# Learned estimates of DFT results for possibly hypothetical materials (not calculations)

crystal; symmetry; functional; result
RhCo2Zn; Cmcm; ML-r2SCAN; atomisation energy per atom 4.16 eV per atom
La8Y3; P312; ML-r2SCAN; negative ratio of transverse to axial strain 0.236